{"formula": "Ba2SbF(010) surface", "sg": "No. 64", "case": "from the bulk band edges", "xc": "ML-r2SCAN+rVV10", "E_vac − E_VBM [eV]": 2.58}
{"formula": "iron radium fluoride FeRaF4", "sg": "No. 2", "case": "(101)-oriented surface, from the bulk band edges", "xc": "ML-r2SCAN+U", "E_vac − E_VBM [eV]": 4.51}